- Si₃₀.₈Y₄.₂O₅₉.₁N₅.₈ glass: ML-HSE (remark: a learned potential made the glass) predicted E_gap (incl. tail states) 5.1 eV
- Se-As-Ta glass (39 at.% As and 13 at.% Ta, balance Se): ML-HSE (remark: a learned potential made the glass) predicted band gap (tail states excluded) 2.0 eV
- amorphous 73.4MgO·22.8Al₂O₃·3.8In₂O₃: ML-HSE (remark: a learned potential made the glass) predicted E_gap (incl. tail states) 4.4 eV
- Si₂₇.₁Ti₅.₅Mg₂.₁O₆₁.₄N₃.₉ glass: ML-r²SCAN (remark: a learned potential made the glass) predicted E_gap (incl. tail states) 2.7 eV
- Se-Ge-Sb glass (24 at.% Ge and 7 at.% Sb, balance Se): ML-r2SCAN+D3 (remark: a learned potential made the glass) predicted band gap (tail states excluded) 1.7 eV
- amorphous As28Sb8Se48Te16: ML-HSE (remark: a learned potential made the glass) predicted band gap (tail states excluded) 1.8 eV
- Si₂₃.₃Ta₁₀.₂Al₁.₈O₄₄.₇N₂₀.₁ glass: ML-r²SCAN (remark: a learned potential made the glass) predicted E_gap (incl. tail states) 2.5 eV
- amorphous Si50La34Al16 oxynitride with 28% N: ML-HSE (remark: a learned potential made the glass) predicted E_gap (incl. tail states) 4.3 eV
- Ge-Se-As-S glass (29 at.% Se, 17 at.% As and 13 at.% S, balance Ge): ML-r2SCAN+D3 (remark: a learned potential made the glass) predicted band gap (tail states excluded) 1.4 eV
- Te-As-Ge-Ga-Se glass (23 at.% As, 21 at.% Ge, 15 at.% Ga and 5 at.% Se, balance Te): ML-r2SCAN+D3 (remark: a learned potential made the glass) predicted band gap (tail states excluded) 1.2 eV
- Si₂₇Mg₁₀.₉Sc₂.₄O₄₂.₄N₁₇.₃ glass: ML-HSE (remark: a learned potential made the glass) predicted E_gap (incl. tail states) 4.4 eV
- titanium aluminum silicon oxide glass (Ti₀.₅₄Al₀.₂₅Si₀.₂₁O₁.₈₇₅): ML-r²SCAN (remark: a learned potential made the glass) predicted E_gap (incl. tail states) 2.9 eV
- Se-As-Ge glass (16 at.% As and 9 at.% Ge, balance Se): ML-HSE (remark: a learned potential made the glass) predicted band gap (tail states excluded) 2.3 eV
- Al-Si-La-O glass (cation ratio Al:Si:La = 85:10:5): ML-r²SCAN (remark: a learned potential made the glass) predicted E_gap (incl. tail states) 4.2 eV
- amorphous Al53As41Y6 oxynitride with 6% N: ML-r²SCAN (remark: a learned potential made the glass) predicted E_gap (incl. tail states) 3.4 eV
- Si₁₆.₈La₁₄.₈Sc₉.₄O₃₇.₂N₂₁.₈ glass: ML-HSE (remark: a learned potential made the glass) predicted E_gap (incl. tail states) 4.0 eV
- magnesium silicon titanium oxide glass (Mg₀.₄₂Si₀.₃₆Ti₀.₂₂O₁.₅₈): ML-HSE (remark: a learned potential made the glass) predicted E_gap (incl. tail states) 4.5 eV
- silicon lanthanum strontium oxide glass (Si₀.₄₈La₀.₃₅Sr₀.₁₇O₁.₆₅₅): ML-r²SCAN (remark: a learned potential made the glass) predicted E_gap (incl. tail states) 4.5 eV
- germanium yttrium oxide glass (Ge₀.₅₁Y₀.₄₉O₁.₇₅₅): ML-HSE (remark: a learned potential made the glass) predicted E_gap (incl. tail states) 4.9 eV
- Te-Se-Ge glass (41 at.% Se and 8 at.% Ge, balance Te): ML-HSE (remark: a learned potential made the glass) predicted band gap (tail states excluded) 1.5 eV
- aluminum titanium oxide glass (Al₀.₅₉Ti₀.₄₁O₁.₇₀₅): ML-HSE (remark: a learned potential made the glass) predicted E_gap (incl. tail states) 4.2 eV
- Y₁₈.₄Si₁₆.₈Ti₄.₈O₃₉.₁N₂₁ glass: ML-HSE (remark: a learned potential made the glass) predicted E_gap (incl. tail states) 3.5 eV
- Te-As-Si-Se glass (30 at.% As, 21 at.% Si and 8 at.% Se, balance Te): ML-r2SCAN+D3 (remark: a learned potential made the glass) predicted band gap (tail states excluded) 1.3 eV
- silicon aluminum yttrium oxide glass (Si₀.₄₃Al₀.₄₂Y₀.₁₅O₁.₇₁₅): ML-HSE (remark: a learned potential made the glass) predicted E_gap (incl. tail states) 5.7 eV